Estimated by a model fitted to DFT

At the estimated r2SCAN level, the interstitial Se atom in charge state +2 in AlAs (zinc-blende) shows a migration enthalpy of 1.41 eV. According to ML-r2SCAN, interstitial Te diffusion in WSe2 in P63/mmc (bulk 2H, charge +1) has a migration barrier of 1.16 eV. At the ML-predicted r2SCAN level, Au-site Br with an adjacent Au vacancy in Au (fcc) shows a kinetic barrier to long-range diffusion of 0.55 eV. According to estimated r2SCAN, bismuth migration by the interstitial mechanism in Cu2O in Pn-3m (cuprite, charge +5) has a migration enthalpy of 1.4 eV.